Calculated results with some random noise added

We ran approximate r2SCAN on Ga(i), q = +1 in diamond and found that its activation energy for migration (along [0 1 1]) is 3.54 eV.

When N on O's site next to Y on Ge's site in quartz-type GeO2 is calculated with approximate HSE06 (remark: N_O–Y_Ge can rearrange into a lower defect; Y_Ge can rearrange into a lower defect), the binding energy with pair and constituents neutral is 1.39 eV.

When diffusing Mn interstitials carrying total charge +2 in β-Si3N4 (unpaired electrons: 5) is calculated with approximate HSE06, the long-range migration barrier (along [0 0 1]) is 0.29 eV.

When substitutional Cl on the C site as a nearest neighbour of the H interstitial in 4H-SiC is calculated with approximate HSE06, the transition level for +1/0 relative to the VBM is 2.64 eV.

We ran approximate HSE06 on the Au-on-Si substitution directly beside the O_i defect in silicon and found that its energy gain upon Au_Si(0) + O_i(0) → Au_Si–O_i(0) is 0.74 eV.

When carbon in place of one oxygen atom next to a Si_Hf substitution in monoclinic HfO2 is calculated with approximate HSE06 (remark: C_O–Si_Hf(+6) has rearranged away from the named sites; C_O–Si_Hf(+6) may not be converged), the energy of the +6/+4 transition below the conduction band bottom is 3.72 eV.

When a nearest-neighbor pair of interstitial H and a Mn_Ga substitution in wurtzite GaN is calculated with approximate HSE06, the fixed-charge binding energy (q = +1) is 0.65 eV.

We ran approximate HSE06 on one Al atom in place of a host In atom and a single W atom replacing In on neighbouring sites in bixbyite In2O3 and found that its binding energy of the +3 complex is -0.35 eV.

When the Al_Zn-F_O complex in InGaZnO4 in P2/m (an ordered alloy) is calculated with approximate HSE06, the binding energy (positive if they attract) (Fermi level at mid-gap) is -0.18 eV.

When interstitial H next to interstitial H in theta-Al2O3 is calculated with approximate HSE06, the complex binding energy for total charge 0 is 1.11 eV.

When the H interstitial directly beside a vacancy on the Si sublattice in low quartz (SiO2) is calculated with approximate HSE06 (remark: v_Si–H_i(-3) may not be converged), the transition level above valence band (-2/-3) is 4.56 eV.

When a nearest-neighbor pair of carbon replacing an arsenic atom and a B_Ga substitution in cubic GaAs is calculated with approximate HSE06, the reaction energy gain for B_Ga(0) + C_As(-1) → B_Ga–C_As(-1) is -0.37 eV.

When La on Zr's site next to Sc on Hf's site in HfZrO4 in Pc (an ordered alloy) is calculated with approximate HSE06 (remark: the host may rearrange around La_Zr–Sc_Hf(+2); the host may rearrange around La_Zr(+1); the host may rearrange around Sc_Hf(+1)), the energy released by the reaction La_Zr(+1) + Sc_Hf(+1) → La_Zr–Sc_Hf(+2) is 1.03 eV.

We ran approximate HSE06 on Mg in place of one B atom next to a vacant N site in bulk hexagonal BN and found that its binding energy with pair and constituents neutral is 6.05 eV.

When the nearest-neighbour pair of N occupying one O site and N on the O sublattice in monoclinic ZrO2 is calculated with approximate HSE06, the +3/+2 ionization level above the VBM is 2.78 eV.

When W on Mo's site next to a vacancy of S in 2H-MoS2 in P63/mmc is calculated with approximate HSE06, the binding energy for E_F pinned at the conduction band's bottom is -0.55 eV.